Estimates, from a fitted model

For each compound: ML-estimated heat conductivity [W m⁻¹ K⁻¹]; ML-estimated average volume per atom [Å³]; ML-estimated bulk modulus K [gigapascals]
CrGeO$_{4}$ (I4$_{1}$/amd, tetragonal) = 8.0 10.28 170
ZnSnP$_{0.4}$As$_{1.6}$ = 2.65 24.5 64
EuBr$_{2}$ = 1.02 31.8 29
Ca$_{2.96}$Fe$_{0.04}$Al$_{2}$Si$_{3}$O$_{12}$K$_{0.28}$ = 6.4 10.53 160
PtS$_{6}$Ta$_{2}$ = 14.9 19.25 54
Sc$_{0.96}$Yb$_{0.04}$BO$_{3}$ = 17.9 10.18 170
S0.41Ti0.59CoSb = 3.78 16.72 130
NiOTm = 16.0 13.70 140
HfCu$_{5}$ = 21.8 13.24 150
MgSnF$_{4}$ = 1.68 14.20 34
Li0.79Ag0.21InSe2 = 2.18 25.4 37
Y$_{3}$Tb$_{5}$O$_{12}$ = 5.9 15.10 150
BaTiMnTe5 = 0.82 30.9 29
Cs$_{2}$Cd$_{6}$S$_{7}$ = 1.37 27.3 36
YbMg$_{2}$N$_{2}$ = 7.7 13.04 120
Nd2Ti3Bi4Rh2O18 = 1.15 12.93 120